ML estimates (not calculations):

Task: estimate the ML-r2SCAN+rVV10 result for MoO3 (100) (Pnma) with a ZnSnP2 (101) (I-42d) overlayer (remark: this method failed a lab check).
Answer: work of separation 0.49 J/m²

Q: What does ML-r2SCAN+rVV10 give for Ta (110) (Im-3m) with a PrPt2 (111) (Fd-3m) overlayer (remark: this method failed a lab check)?
A: The work of separation is 3.76 J/m².

Q: What does ML-r2SCAN+rVV10 give for MgV2O6 (001) (C2/m) with a Si3Ge (112) (P-4m2) [diamond structure (110)] overlayer (remark: this method failed a lab check)?
A: The work of separation is 1.06 J/m².

Q: What does ML-r2SCAN+rVV10 give for KMgF3 (100) (Pm-3m) with a FeRh (111) (Pm-3m) overlayer (remark: this method failed a lab check)?
A: The work of separation is 0.92 J/m².

Q: What does ML-r2SCAN+rVV10 give for Fm-3m KH(110) on Fm-3m NaCl(110), fit 3 (remark: this method failed a lab check)?
A: The work of separation is 0.57 J/m².

Task: estimate the ML-r2SCAN+rVV10 result for BN (100) (F-43m) with a RbH (100) (Fm-3m) overlayer (remark: this method failed a lab check).
Answer: work of separation 1.26 J/m²

Q: What does ML-r2SCAN+rVV10 give for GaN (110) (F-43m) with a Sb2S3 (101) (Pnma) overlayer (remark: this method failed a lab check)?
A: The work of separation is 0.82 J/m².

Task: estimate the ML-r2SCAN+rVV10 result for Fe (110) (Im-3m) with a Pd3Sn (111) (Pm-3m) overlayer (remark: this method failed a lab check).
Answer: work of separation 3.88 J/m²

Task: estimate the ML-r2SCAN+rVV10 result for SnO2 (101) (P4_2/mnm) with a ZnSe (100) (F-43m) overlayer (remark: this method failed a lab check).
Answer: work of separation 1.14 J/m²

Q: What does ML-r2SCAN+rVV10 give for Fm-3m Co2MnSi(110) on P4/mmm FePt(101) (remark: this method failed a lab check)?
A: The work of separation is 4.44 J/m².

Task: estimate the ML-r2SCAN+rVV10 result for R-3m Y2C(0001) on P6/mmm YSi2(10-11) (remark: this method failed a lab check).
Answer: work of separation 2.34 J/m²

Q: What does ML-r2SCAN+rVV10 give for InOF (011) (Fddd) with an InSe (0001) (P6_3/mmc) overlayer (remark: this method failed a lab check)?
A: The work of separation is 0.33 J/m².

Q: What does ML-r2SCAN+rVV10 give for P4/mmm TiAl(001) on F-43m InP(111)A, fit 2 (remark: this method failed a lab check)?
A: The work of separation is 3.53 J/m².

Task: estimate the ML-r2SCAN+rVV10 result for Cu3NbSe4 (110) (P-43m) with a BaCl2 (100) (Pnma) overlayer (remark: this method failed a lab check).
Answer: work of separation 0.57 J/m²

Q: What does ML-r2SCAN+rVV10 give for Si (100) (Fd-3m) with a ZrCoBi (100) (F-43m) overlayer, coincidence cell 2 (remark: this method failed a lab check)?
A: The work of separation is 2.46 J/m².

Task: estimate the ML-r2SCAN+rVV10 result for Pm-3m TmIn3(100) on Ia-3 Sc2O3(110) (remark: this method failed a lab check).
Answer: work of separation 1.34 J/m²